Surrogate-model predictions for possibly hypothetical materials

| Formula | Symmetry | System | Functional | Remark | (1-/0) thermodynamic transition level above the valence band edge [eV] |
|---|---|---|---|---|---|
| Mg4Nb2O9 | P-3c1 | Fe on Mg's site | ML-r2SCAN with HSE06 band edges | further charges may be stable | 4.73 |
| MnNi4O5 | R-3m | v(Mn) | ML-HSE06 | further charges may be stable | 0.71 |
| AlInN2 | Pmc21 | Zn(In) | ML-DD-RSH-CAM | further charges may be stable | 0.80 |
| Ba3P2Se8 | P21/c | B(Se) | ML-r2SCAN+rVV10 with HSE06 band edges | further charges may be stable | 1.36 |
| Ge3Mg2O8 | C2/m | Li(Mg) | ML-HSE06 | further charges may be stable | 1.00 |
| B4O11Sc2Sr2 | C2/c | N(O) | ML-HSE06 | further charges may be stable | 2.20 |
| Mg3N4SrTi | I41/a | Al(Mg) | ML-DD-RSH-CAM | further charges may be stable | 3.88 |
| Ag2BaO4Si | I222 | Al(Ba) | ML-HSE06 | further charges may be stable | 1.82 |
| Bi3InSn2Se8 | C2/m | Cr on Bi's site | ML-HSE06 | further charges may be stable | 0.41 |
| GaMg2N4Sb | Pmn21 | O(Sb) | ML-r2SCAN with HSE06 band edges | further charges may be stable | 2.14 |
| LaGdHf2O7 | Imma | Sb on Gd's site | ML-HSE06 | further charges may be stable | 4.21 |
| P10Si7Sr | P1 | Li(Sr) | ML-HSE06 | further charges may be stable | 0.43 |
| LuTaO4 | C2/c | interstitial Ta | ML-r2SCAN with HSE06 band edges | further charges may be stable | 4.71 |
| strontium monoxide | I4/mmm | v(Sr) | ML-r2SCAN with HSE06 band edges | further charges may be stable | 0.64 |
| Cu2GeS2Se2Zn | Pmn21 | Li(Zn) | ML-r2SCAN with HSE06 band edges | further charges may be stable | 0.05 |
| AlIn7P8 | F-43m | Mg(In) | ML-HSE06 | further charges may be stable | 0.05 |
| Ba3(BiO3)As | P63/mmc | O on As's site | ML-r2SCAN with HSE06 band edges | further charges may be stable | 1.14 |
| AlN2Sc | Pmc21 | Al(N) | ML-DD-RSH-CAM | further charges may be stable | 3.61 |
| Ag2CdSnSe4 | I-4 | Ag on Sn's site | ML-r2SCAN with HSE06 band edges | further charges may be stable | 0.49 |
| Si3N4 | P63/m | P on Si's site | ML-r2SCAN | further charges may be stable | 4.10 |
| Be3NbTe4 | P-43m | Ti(Nb) | ML-r2SCAN+rVV10 with HSE06 band edges | further charges may be stable | 0.62 |
| wurtz-stannite Cu2MgSe4Si | - | Ga(Si) | ML-r2SCAN with HSE06 band edges | further charges may be stable | 0.09 |
| N2O2Pt | R-3m | C(O) | ML-HSE06 | further charges may be stable | 2.21 |
| AgS7SnTb3 | P63 | Ni(Sn) | ML-r2SCAN with HSE06 band edges | further charges may be stable; 4f levels left out | 0.68 |
| dicalcium ferrite | Pnma | O(i) | ML-r2SCAN with HSE06 band edges | further charges may be stable | 1.24 |
| As2Hf2IrRh | Pm | N(As) | ML-DD-RSH-CAM | further charges may be stable | 0.25 |
| F2O3WZn | Cmcm | H(i) | ML-r2SCAN with HSE06 band edges | further charges may be stable | 4.86 |
| ZnO | F-43m | N on O's site | ML-r2SCAN with HSE06 band edges | further charges may be stable | 1.65 |
| GaN | P63mc | Zn on Ga's site | ML-r2SCAN | further charges may be stable | 0.41 |
| GeO6Te2 | P21/c | H(i) | ML-DD-RSH-CAM | further charges may be stable | 5.27 |
| yttrium orthoscandate | Ibca | Zr(Y) | ML-r2SCAN with HSE06 band edges | further charges may be stable | 5.10 |
| BaMg(CO3)2 | R-3c | K on Ba's site | ML-r2SCAN with HSE06 band edges | further charges may be stable | 1.36 |